Surrogate-model predictions (not first-principles results).

When Ba2Cd2SeTeF2 (P4mm) is calculated with ML-r²SCAN (remark: without LO-TO splitting), the maximum zone-center phonon frequency (no LO-TO splitting) is 237 cm^-1.

When Ba6Pb3Se4S8 (P4/mbm) is calculated with ML-r²SCAN+rVV10 (remark: without LO-TO splitting), the maximum zone-center phonon frequency (no LO-TO splitting) is 350 cm^-1.